Values estimated by a neural network for materials that may not exist (not first-principles results):

1. hafnium (P63/mmc), dilute Ir impurity: ML-DFT-r2SCAN enthalpy of solution from the pure element -0.38 eV
2. germanium (Fm-3m), dilute Sn impurity: ML-DFT-r2SCAN enthalpy of solution from the pure element 0.84 eV